Estimates, from a fitted model

# ML-estimated lattice parameter a [Å]; ML-estimated total thermal conductivity [W/(m K)]
Er₀.₃₇Y₀.₆₃Co₁₀Mo₂ [I4/mmm] is 7.46, 10
SrWN₂ [R3̄m] is 3.309, 12
CaInAu2 [Fm-3m] is 7.00, 34
Fe0.6Ir0.4 [Fm-3m] is 3.862, 37
H₈PdC₈Se₄Cl₂ [I4₁22] is 10.34, 2.2
EuAu₂Ga₂ [I4/mmm] is 4.481, 23
Ba₆Ga₅N [R3̄c] is 8.38, 0.74
Tm₂.₇Er₀.₃Mg₀.₅SiS₇ [P6₃] is 10.03, 1.1